Surrogate-model predictions

{"compound": "HfO2", "space_group": "Pca21", "system": "In on Hf's site next to Si on Hf's site", "method": "ML-predicted HSE", "remark": "shallow levels aren't counted", "transition level above valence band (-1/-2) [eV]": 5.18}